Estimated by a model fitted to DFT

ML-estimated HSE06 predicts that the W_Zr-Cr_i complex in monoclinic ZrO2 has a stabilization energy of the pair in W_Zr(+1) + Cr_i(+1) → W_Zr–Cr_i(+2) of 0.32 eV.
ML-HSE06 predicts that Pd occupying one Si site in the first coordination shell of the Cr interstitial in diamond cubic Si has a neutral binding energy of 1.64 eV.
ML-HSE06 gives substitutional scandium on the indium sublattice paired with silicon in place of one indium atom in bixbyite In2O3 a binding energy of the neutral pair of 0.16 eV.
estimated HSE06 gives Y occupying one Ga site next to Li at a site normally held by Ga in beta-Ga2O3 a charge-neutral pair binding energy of 0.57 eV.
ML-HSE06 predicts that a complex of rhenium on the gallium site and a Zn_Ga substitution in CuAu-I ordered InGaAs2 (an ordered alloy) has a pair binding energy (Re_Ga(+1) + Zn_Ga(-1) → Re_Ga–Zn_Ga(0)) of 0.29 eV.
estimated HSE06 predicts that the Cu-on-Hf substitution paired with Si at a site normally held by Hf at nearest-neighbour distance in zircon-type HfSiO4 has a fixed-charge binding energy (q = -2) of 0.67 eV.
surrogate HSE06 gives Sc at a site normally held by La immediately neighbouring a single Sn atom replacing La in hexagonal La2O3 (P-3m1) a binding energy of the -3 complex of 0.24 eV.
ML-HSE06 predicts that the 1NN complex of substitutional Mg on the Ga site with the K_i defect in InGaZnO4 (P2/m) (an ordered alloy) has a binding energy at E_F = the valence band's top of 0.15 eV.
ML-predicted HSE06 predicts that a nearest-neighbor pair of interstitial carbon and a zinc atom occupying a carbon site in diamond has a defect-pair binding energy for Zn_C(0) + C_i(0) → Zn_C–C_i(0) of 4.73 eV.
ML-HSE06 gives one Lu atom in place of a host Hf atom next to one P atom in place of a host O atom in monoclinic HfO2 (P21/c) a binding energy (positive if they attract) (Lu_Hf(-1) + P_O(+5) → Lu_Hf–P_O(+4)) of 1.49 eV.
ML-predicted HSE06 predicts that a complex of an As atom occupying a N site and Mn on the Al site in wurtzite AlN has a Fermi-level-dependent binding energy at mid-gap of 0.53 eV.
ML-estimated HSE06 predicts that magnesium substituting for silicon paired with interstitial nitrogen in 4H-SiC has a pair binding energy at total charge 0 of 2.12 eV.